{"formula": "elemental rhodium", "sg": "Fm-3m", "case": "single bismuth impurity atom", "xc": "ML-r²SCAN", "solution enthalpy referenced to the pure solute element [eV]": 0.99}
{"formula": "amorphous W94H6 at 3.020 g/cm³", "xc": "ML-r2SCAN+rVV10", "remark": "a learned potential made the glass", "Young's modulus of elasticity [GPa]": 412}